Surrogate-model predictions

Compound; Method; Ideal work of separation [J/m2]
Ti3SiC2(0001) [P63/mmc]/CoB(001) [Pnma]; ML-estimated r2SCAN+rVV10; 6.1